Surrogate-model predictions

According to ML-HSE06+D3, Ca2Sn2Te3Se2 (P-3m1, no. 164) has a ΔHf of -1.00 eV atom⁻¹. According to ML-r²SCAN+U, AlEuCaO7 (Pnma, no. 62) has a me* of 16.4 m₀. At the ML-r2SCAN level, largely disordered Al3Ru in contact with a-ZrO2 (remark: a learned potential made the glass) shows a rigid work of separation of 2.60 J/m2. At the ML-HSE06 level, an I_Se center in GeSe2 (Ibam, no. 72) (remark: further charges may be stable) shows a (+/0) level relative to the valence band maximum of 1.28 eV. At the ML-r²SCAN+rVV10 level, the interface between Al(111) and LiCl(001) (rock salt structure) (remark: this method failed a lab check) shows an ideal work of separation (W_sep) of 0.22 J/m2. At the ML-r²SCAN on a learned potential's paths level, V_Li migration in NbTaLi2Se6 (R3, no. 146) (ion charge: 1, path: the easiest) shows an E_mig of 0.65 eV. According to ML-r2SCAN, ZnCuIrLa (R3m, no. 160) has a predicted energy band gap of 0.00 eV. At the ML-r²SCAN+rVV10 level, Fd-3m HfMo2(111) on P63/mmc C(0001) (remark: this method failed a lab check) shows a separation work of 1.60 J/m2. According to ML-r2SCAN, CuCoSb (P4/nmm, no. 129) has a free-carrier plasma frequency of 4.60 eV. According to ML-r2SCAN, Am3ON (Pnnm, no. 58) (remark: without LO-TO splitting) has an ω_max(Γ) of 460 cm⁻¹. At the ML-r2SCAN level, ZnRhTi (P63/mmc, no. 194) shows a predicted energy band gap of 0.00 eV. According to ML-r2SCAN, MnNbB (Pmma, no. 51) has a K0 of 257 GPa. According to ML-r²SCAN+rVV10, La2SrO4 (R-3m, no. 166) has a K0 of 111 GPa. At the ML-r2SCAN level, Y3Co6Si6Ni3B (P-1, no. 2) (remark: without LO-TO splitting) shows an ω_max(Γ) of 585 cm⁻¹. According to ML-r²SCAN+rVV10 with HSE06 band edges, a film of trigonal Sb2Te(0001) on tetragonal Ba3SiO5(112) (remark: this method failed a lab check) has a barrier height ΦBn of 4.36 eV. According to ML-r²SCAN+rVV10 with HSE06 band edges, cubic ScNiSb(110) covered by cubic Li2AgSb(110) has a valence band lineup (Li2AgSb measured from ScNiSb) of 0.22 eV.